## Ba$_2$In$_7$Si (P$\bar{4}$m2, No. 115), migration of the Ba vacancy, path: the easiest
ML-r²SCAN on a learned potential's paths results
activation barrier for hopping: 1.97 eV

## ordered MgAl$_{0.5}$In$_{7.5}$Ni (C2/m, No. 12), migration of the Ni interstitial, path: the easiest
ML-r²SCAN on a learned potential's paths results
activation barrier for hopping: 0.78 eV

## Gd7Ti5O20 (P1), Gd migration by the interstitial mechanism, charge: 2, path: the easiest
ML-HSE06 on a learned potential's paths results
activation barrier for hopping: 1.86 eV

## aluminum arsenide (F$\bar{4}$3m, No. 216), migration of the As vacancy, ion charge: -3, path: the easiest
ML-r²SCAN on a learned potential's paths results
activation barrier for hopping: 2.16 eV

## TePd (Pm$\bar{3}$m, No. 221), migration of the Te interstitial, path: the easiest
ML-r²SCAN on a learned potential's paths results
activation barrier for hopping: 0.12 eV

## YScFeO$_4$ (Pnma, No. 62), migration of the Sc vacancy, ion charge: 3, path: the easiest
ML-HSE06 on a learned potential's paths results
activation barrier for hopping: 1.95 eV

## scandium nitride (F$\bar{4}$3m, No. 216), migration of the N vacancy, ion charge: -3, path: the easiest
ML-HSE06 on a learned potential's paths results
activation barrier for hopping: 2.12 eV

## Tl4In3AlS8 (P4/nbm), Tl migration by the vacancy mechanism, charge: 1, path: the easiest
ML-HSE06 on a learned potential's paths results
activation barrier for hopping: 0.66 eV

## α-strontium metatantalate, migration of the Sr interstitial, ion charge: 2, path: the easiest
ML-r²SCAN on a learned potential's paths results
activation barrier for hopping: 3.77 eV

## Fe(CO3)(SO4) (P-1), O migration by the vacancy mechanism, charge: 2, path: the easiest
ML-r²SCAN+U on a learned potential's paths results
activation barrier for hopping: 0.81 eV

## tin monosulfide (Pnnm, No. 58), migration of the S vacancy, ion charge: -2, path: the easiest
ML-HSE06 on a learned potential's paths results
activation barrier for hopping: 0.58 eV

## lead(II) oxide (Fm$\bar{3}$m, No. 225), migration of the O vacancy, ion charge: -2, path: the easiest
ML-r²SCAN+rVV10 on a learned potential's paths results
activation barrier for hopping: 0.84 eV

## CdBe$_2$Te$_3$ (Cmc2$_1$, No. 36), migration of the Be vacancy, ion charge: 1, path: the easiest
ML-HSE06 on a learned potential's paths results
activation barrier for hopping: 1.28 eV

## LaRu$_2$As$_2$ (I4/mmm, No. 139), migration of the As vacancy, path: the easiest
ML-r²SCAN on a learned potential's paths results
activation barrier for hopping: 1.62 eV

## MgO (Fm-3m), Mg migration by the vacancy mechanism, charge: 2, path: the easiest
ML-HSE06 on a learned potential's paths results
activation barrier for hopping: 2.05 eV

## Lu4Si3GePt4 (Pnma), Pt migration by the vacancy mechanism, path: the easiest
ML-r²SCAN on a learned potential's paths results
activation barrier for hopping: 2.15 eV

## CaBiO(BO$_3$) (Pnma, No. 62), migration of the Ca interstitial, ion charge: 2, path: the easiest
ML-r²SCAN on a learned potential's paths results
activation barrier for hopping: 0.37 eV

## BeCdSi2P4 (P1), Cd migration by the interstitial mechanism, charge: 2, path: the easiest
ML-HSE06 on a learned potential's paths results
activation barrier for hopping: 0.36 eV

## CsRa3TaO6 (R-3c), Ta migration by the vacancy mechanism, charge: 2, path: the easiest
ML-r²SCAN on a learned potential's paths results
activation barrier for hopping: 2.82 eV

## titanium diboride (P6/mmm, No. 191), migration of the B vacancy, path: the easiest
ML-r²SCAN on a learned potential's paths results
activation barrier for hopping: 1.71 eV

## Y$_2$C$_3$Sb (Pc, No. 7), migration of the C interstitial, path: the easiest
ML-r²SCAN on a learned potential's paths results
activation barrier for hopping: 0.81 eV

## C$_{15}$H$_{19}$NO$_3$S (P$\bar{1}$, No. 2), migration of the S vacancy, ion charge: 2, path: the easiest
ML-r²SCAN on a learned potential's paths results
activation barrier for hopping: 1.61 eV

## Be$_4$MnO$_5$ (P2$_1$, No. 4), migration of the Be vacancy, ion charge: 3, path: the easiest
ML-r²SCAN+U on a learned potential's paths results
activation barrier for hopping: 1.50 eV

## Sr$_2$ZnGe$_2$O$_7$ (P$\bar{4}$2$_1$m, No. 113), migration of the Sr interstitial, ion charge: 2, path: the easiest
ML-r²SCAN+U on a learned potential's paths results
activation barrier for hopping: 0.65 eV

## La$_5$Nb$_2$O$_{12}$ (C2/m, No. 12), migration of the La interstitial, ion charge: 3, path: the easiest
ML-HSE06 on a learned potential's paths results
activation barrier for hopping: 2.00 eV

## Sm2S3 (Pnma), Sm migration by the vacancy mechanism, charge: 3, path: the easiest
ML-HSE06 on a learned potential's paths results
activation barrier for hopping: 1.50 eV

## Fe$_3$Te (P4/nmm, No. 129), migration of the Te vacancy, path: the easiest
ML-r²SCAN+rVV10 on a learned potential's paths results
activation barrier for hopping: 1.15 eV

## RuOs3O8 (Immm), O migration by the vacancy mechanism, path: the easiest
ML-r²SCAN on a learned potential's paths results
activation barrier for hopping: 2.44 eV

## LiMgPSeS3 (I-4), S migration by the vacancy mechanism, charge: -2, path: the easiest
ML-r²SCAN on a learned potential's paths results
activation barrier for hopping: 0.87 eV

## TbPoF (P2$_1$3, No. 198), migration of the F vacancy, ion charge: -1, path: the easiest
ML-r²SCAN on a learned potential's paths results
activation barrier for hopping: 0.82 eV

## cubic samaria, migration of the O vacancy, ion charge: -2, path: the easiest
ML-r²SCAN on a learned potential's paths results
activation barrier for hopping: 0.93 eV

## RaLa$_2$B$_{10}$O$_{19}$ (P$\bar{3}$1m, No. 162), migration of the Ra interstitial, ion charge: 2, path: the easiest
ML-r²SCAN on a learned potential's paths results
activation barrier for hopping: 2.29 eV